Learned estimates of DFT results:

At the ML-r2SCAN meta-GGA level, Al₂HfRe [Fm-3m, no. 225] shows an estimated band gap of 0.00 eV.

According to ML-r2SCAN+rVV10, Mo₃B₂(110) (P4/mbm)/AgAlTe₂(110) (I-42d) (remark: this method failed a lab check) has an ideal work of separation (W_sep) of 2.28 J m-2.